{"compound": "CdLiO3Tl", "space_group": "#11", "method": "ML-DFT-r2SCAN", "static permittivity": 18.3}
{"compound": "α-Cl3NY2", "method": "ML-DFT-r2SCAN", "static permittivity": 10.9}
{"compound": "CdFGeKO3", "space_group": "#188", "method": "ML-DFT-r2SCAN", "static permittivity": 7.7}
{"compound": "Cu2Ga2O5", "space_group": "#36", "method": "ML-r2SCAN, with HSE06's ε∞", "static permittivity": 8.8}